{"compound": "Ca1 Ge2 Ir1 Zn1", "space_group": "No. 119", "method": "ML-r²SCAN", "spectral position of the reflectivity minimum [nm]": 573}
{"compound": "Al2 Ga1 Rh1", "space_group": "No. 63", "method": "ML-r²SCAN", "spectral position of the reflectivity minimum [nm]": 535}